ML estimates for materials that may not exist:

NbWO$_5$ [C2/c], (3 1 $\bar{1}$) facet by ML-r2SCAN+U → ionization potential 6.0 eV
GeS$_2$ [P2$_1$/c], (2 0 1) facet by ML-DFT-r2SCAN → ionization potential 6.5 eV
MnI [C2/m], (1 0 0) facet by ML-r2SCAN+rVV10 → ionization potential 5.1 eV
C$_6$H$_4$Cu$_2$N$_4$S$_2$ [P2$_1$/c], (0 0 1) facet by ML-DFT-r2SCAN → ionization potential 4.7 eV
LaPrCr2O6 [Pmc21], (120) surface by ML-DFT-r2SCAN (remark: 4f levels left out) → ionization potential 4.6 eV
NaCu$_2$VS$_4$ [Ama2], (0 1 0) facet by ML-DFT-r2SCAN → ionization potential 4.9 eV
InLa2F9 [P-3c1], (01-12) surface by ML-DFT-r2SCAN → ionization potential 8.9 eV
RbCdSb [Pbca], (0 0 1) facet by ML-DFT-r2SCAN → ionization potential 2.0 eV